Estimates for ideal, clean interfaces

[surrogate r2SCAN+rVV10] Rb₂TeCl₆ (100)/Ba₂ZnBi₂ (010) junction: interface separation energy = 0.31 J m-2
[surrogate r2SCAN+rVV10] Ag (100)/TiAl₃ (001) junction: interface separation energy = 2.61 J m-2